These calculated values have been blurred a little, so none is exact

Within approximate HSE06, Ti hopping between interstitial positions in monoclinic hafnium dioxide (space group P21/c, No. 14) (q=+2) (remark: If the spin changes on the way, to 2 unpaired electrons, the barrier in r2SCAN could be as low as 2.66 eV; If the spin changes on the way, to 2 unpaired electrons, the barrier in HSE06 could be as low as 2.61 eV) is found to have a migration barrier (along [1 0 1]) of 2.71 eV.

Within approximate HSE06, vanadium hopping between interstitial positions in garnet Y3Al5O12 (space group Ia-3d, No. 230) (q=+2, unpaired electrons: 3) is found to have a migration barrier (in all three dimensions) of 0.51 eV.

B migration by the interstitial mechanism in Ag (space group Fm-3m) (fcc) was studied in approximate r2SCAN, where its migration barrier (in all three dimensions) equals 0.58 eV.

Be hopping between interstitial positions in zinc-blende boron nitride (space group F-43m, No. 216) (q=+2) was studied in approximate r2SCAN, where its migration barrier (in all three dimensions) equals 1.71 eV.

Diffusion of N-site C via N vacancies in aluminum nitride (q=+2) was studied in approximate r2SCAN, where its migration barrier (within the (0 0 1) plane) equals 3.51 eV.

Br hopping between interstitial positions in ordered zinc-blende InGaAs2 (space group P-4m2, No. 115) (q=+1) was studied in approximate r2SCAN, where its migration barrier (within the (0 0 1) plane) equals 1.07 eV.

Within approximate HSE06, Co hopping between interstitial positions in tetragonal stannous oxide (space group P4/nmm, No. 129) (q=+1, unpaired electrons: 2) is found to have a migration barrier (within the (0 0 1) plane) of 0.3 eV.

Mg hopping between interstitial positions in bixbyite yttrium(III) oxide (space group Ia-3, No. 206) (q=+2) was studied in approximate r2SCAN, where its migration barrier (in all three dimensions) equals 1.01 eV.

C hopping between interstitial positions in magnesia (q=0, unpaired electrons: 2) was studied in approximate HSE06, where its migration barrier (in all three dimensions) equals 2.92 eV.

Diffusion of Ge-site O via Ge vacancies in germanium (q=0) was studied in approximate r2SCAN (remark: At the lowest form or the saddle a carrier is only weakly bound, and spreads over much of the supercell), where its migration barrier (in all three dimensions) equals 1.24 eV.

Within approximate r2SCAN, diffusion of Be-site Ti via Be vacancies in wurtzite beryllia (space group P63mc, No. 186) (q=0) is found to have a migration barrier (within the (0 0 1) plane) of 2.39 eV.

C hopping between interstitial positions in θ-aluminium oxide (space group C2/m, No. 12) (q=-2) was studied in approximate HSE06, where its migration barrier (along [0 1 0]) equals 1.76 eV.